ML estimates for real and hypothetical materials (not calculations).

Compound; Space group; Theory; Static dielectric constant κ
tetragonal Na₂HgGeO₄; I4̄, no. 82; ML-DFT (r2SCAN); 8.9
Na2NiMn(PO4)2; P-1; ML-r2SCAN+U, with HSE06's ε∞; 8.8
orthorhombic AgMgF₅; Imma, no. 74; ML-r2SCAN+U and HSE06; 5.44
rhombohedral Y₆UO₁₂; R3̄, no. 148; ML-DFT (r2SCAN); 15.8
YScTiO5; Pbam; ML-r2SCAN and HSE06; 21.0
hexagonal Tl₄GeCF₁₂; P6₃, no. 173; ML-DFT (r2SCAN); 12.2
monoclinic Na₂CuF₆; P2₁/c, no. 14; ML-PBEsol+U; 6.19
monoclinic tritellurium dichloride; P2₁/c, no. 14; ML-PBEsol+U; 18.2